These notes report only estimates from a machine-learned model of what the named methods would give, not calculations or measurements. Some random noise has been added.

Result for an interface between V5Si3 and SiGe(001) containing a single N atom replacing Si (remark: an idealized interface), ML-predicted r2SCAN level, segregation energy (minimum dopant energy over interface sites minus its energy within the semiconductor): -4.1 eV.
In this work, the defect-defect binding energy for the first-neighbour pair formed by an adsorbed Nb atom and the Cl adatom in monolayer MoTe2 (remark: all defects neutral) at the ML-predicted HSE06 level is about 0.9 eV.
Method: ML-predicted r2SCAN; property: bulk-to-interface segregation energy; structure: B at a site normally held by Si at the Si(001) face beneath a layer of NbPtSi (remark: an idealized interface); value: 0.0 eV.
We consider the Cr interstitial attached to a vacancy decorated with three In on adjacent substitutional sites in Ge (Fd-3m), for which the ML-predicted HSE06 trap binding energy (last interstitial only, all species neutral, positive if trapped) is 2.20 eV.
Estimated neutral-pair binding energy (positive when the pair is more stable than its separate neutral parts) for an interstitial Co atom directly beside the Zn interstitial in litharge-type SnO (ML-predicted HSE06): about 1.21 eV.
For reference, the ML-predicted r2SCAN+rVV10 work of adhesion (energy per area to part the interface into relaxed surfaces, leaving the impurity where the energy is lower) for the Ir(111)/MgWO4(010) (wolframite structure) boundary decorated with 2.2 atoms/nm² of N (remark: this method failed a lab check: a work of adhesion's change between two substrates) is about 0.6 J/m².
Estimated neutral complex binding energy for substitutional Li on the Si site next to substitutional Sn on the Si site in silicon (ML-predicted HSE06): 0.9 eV.
Using ML-predicted r2SCAN+rVV10, we find that the separation energy per unit area (after relaxation, impurity kept on the side that minimizes the energy) for the Ni(001)-on-TiO2-ended SrTiO3(001) (cubic perovskite structure) interface carrying B impurities at 1.1e15 cm⁻² (remark: this method failed a lab check: a work of adhesion's change between two substrates) is 2.7 J/m2.
The binding energy (separated minus paired, all defects neutral) for the Au-on-Zr substitution and a vacancy on the Zr sublattice in adjacent positions in the monoclinic ZrO2 lattice, according to ML-predicted HSE06, is 0.6 eV.
Modelling Mo2N(001) (anti-anatase structure) covered first with Cl impurities at 6.9e14 cm⁻² and then with CuPd(110) (remark: not checked against measurements) with ML-predicted r2SCAN, one finds that the work of separation (relaxed, with the impurity staying on whichever surface gives the lower energy) is 0.40 J/m².
What does ML-predicted r2SCAN give for the dopant segregation energy (positive if the dopant prefers the semiconductor interior to every interface site) of P on a host lattice site at the plane of contact between W5Si3 and Si(111) (remark: an idealized interface)? about -1.7 eV.
ML-predicted HSE06 puts the interstitial-to-cluster binding energy for the Zr interstitial added to the AlV cluster in germanium (remark: all defects neutral) at 2.5 eV.
